| compound | symmetry | system | method | VBM depth below vacuum [eV] |
|---|---|---|---|---|
| K₂NpS₃Sb₃Te₄ | P-3m1 | (0001) surface | ML-DFT-r2SCAN | 2.98 |
| CsGeO₃ | C2/c | (11-1) surface | ML-DFT-r2SCAN | 5.07 |